Machine-learning estimates, not calculations

crystal, method, remark, work of separation [J/m²]
cubic Li₂Te (111) covered by hexagonal ScB₂ (0001), ML-estimated r²SCAN+rVV10, this method failed a lab check: work of separation, 1
monoclinic Gd₃BiO₃ (001) covered by trigonal Sm₂O₂S (0001), ML-estimated r²SCAN+rVV10, -, 1.1